Crystal & Space group & Case & Theory & Remark & Ionization potential [eV] \\
\hline
Ba3Sb4O & P21/c & (010) surface, from the bulk band edges & ML-HSE & - & 3.41 \\
TmSc3O6 & Pnma & (203) facet, from the bulk band edges & ML-HSE & 4f levels left out & 7.43 \\
Ca2Sn3O8 & P63mc & (11-20) surface, from the bulk band edges & ML-r²SCAN & - & 6.61 \\
majindeite (Mg2Mo3O8) & - & (11-20) facet, from the bulk band edges & ML-r2SCAN+U & - & 6.06 \\
ScNiBi & F-43m & (110) facet, from the bulk band edges & ML-HSE & - & 3.82 \\
chalcopyrite lithium aluminum telluride & - & (110) facet, from the bulk band edges & ML-HSE & - & 6.13 \\
PtS2O6F2 & P-3 & (10-11) surface, from the bulk band edges & ML-r²SCAN & - & 7.49 \\
RbBaPS4 & Pnma & (100) facet, from the bulk band edges & ML-HSE & - & 5.25 \\
SrBi2HO6 & P21 & (011) facet, from the bulk band edges & ML-HSE & - & 6.00 \\
Rb2LiSnF6 & C2/m & (100) facet, from the bulk band edges & ML-HSE & - & 4.75 \\
MnSe4(PO4)6 & R-3 & (01-12) facet, from the bulk band edges & ML-HSE & - & 9.51 \\
Rb4HfS4 & I-42m & (103) surface, from the bulk band edges & ML-r2SCAN+rVV10 & - & 3.87 \\
ScMgInTe3 & Cmcm & (011) facet, from the bulk band edges & ML-r2SCAN+rVV10 & - & 4.71 \\
Ca2RhO5 & Pnma & (101) facet, from the bulk band edges & ML-r²SCAN & - & 5.60 \\
ScLi3P2S8 & C2/c & (100) surface, from the bulk band edges & ML-HSE & - & 6.66 \\
ScZrV2O6 & P1 & (011) surface, from the bulk band edges & ML-r2SCAN+U & - & 3.59 \\